CdLi2GeS4 (Pmn21) was studied in ML-r2SCAN+rVV10, where its average linear thermal expansivity at T = 300 K equals 10.8 ×10⁻⁶ K⁻¹.
Lu2SnN (P63/mmc) was studied in ML-r2SCAN, quasi-harmonic to first order, where its αV/3 at 300 K (r2SCAN) equals 9.5 ×10⁻⁶ K⁻¹.
ErOF (P21/c) was studied in ML-r²SCAN, where its average linear thermal expansivity at T = 300 K equals 7.8 ×10⁻⁶ K⁻¹.
Within ML-r2SCAN, quasi-harmonic to first order, MnZrSi (P-62m) is found to have an αV/3 at 300 K (r2SCAN) of 9.0 ×10⁻⁶ K⁻¹.
Ca3SrO4 (Pm-3m) was studied in ML-r2SCAN, quasi-harmonic to first order, where its αV/3 at 300 K (r2SCAN) equals 12.8 ×10⁻⁶ K⁻¹.
Y3Nb3V5B12 (P21/m) was studied in ML-r²SCAN, where its average linear thermal expansivity at T = 300 K equals 6.0 ×10⁻⁶ K⁻¹.
Within ML-r²SCAN, Ti7C6 (R-3) is found to have an average linear thermal expansivity at T = 300 K of 5.7 ×10⁻⁶ K⁻¹.
Ga2Ta (Fddd) was studied in ML-r2SCAN, quasi-harmonic to first order, where its αV/3 at 300 K (r2SCAN) equals 10.5 ×10⁻⁶ K⁻¹.
Within ML-r2SCAN+rVV10, quasi-harmonic to first order, InMoTe2 (R-3m) is found to have an αV/3 at 300 K (r2SCAN) of 18.5 ×10⁻⁶ K⁻¹.
W3Ti (C2) was studied in ML-r2SCAN, quasi-harmonic to first order, where its αV/3 at 300 K (r2SCAN) equals 5.1 ×10⁻⁶ K⁻¹.
Within ML-r²SCAN, RhScP (Pnma) is found to have an average linear thermal expansivity at T = 300 K of 10.1 ×10⁻⁶ K⁻¹.
Sc2SrBaI2O12 (P2/c) was studied in ML-r2SCAN, quasi-harmonic to first order, where its αV/3 at 300 K (r2SCAN) equals 7.9 ×10⁻⁶ K⁻¹.